Machine-learning estimates, not calculations

surrogate HSE06 run on HfO2 (Pca21), O atom at an interstitial site beside a Be interstitial finished: neutral-state association energy = 5.26 eV
ML-estimated HSE06 run on α-Al2O3 (R-3c), one Fe atom in place of a host Al atom with the La_Al substitutional defect as its nearest neighbour finished: binding energy of the +3 complex = -0.14 eV
ML-HSE06 run on 4H-SiC, defect pair of a vanadium interstitial defect and a vanadium interstitial defect finished: complex binding energy (energy cost of separating the pair) for (vanadium(i)-vanadium(i))[2+] formed from vanadium(i)[1+] + vanadium(i)[1+] = 1.3 eV
estimated HSE06 run on β-Ga2O3, substitutional C on the O site immediately neighbouring an interstitial O atom finished: energy lowering upon pairing, C_O(0) + O_i(-2) → C_O–O_i(-2) = 1.03 eV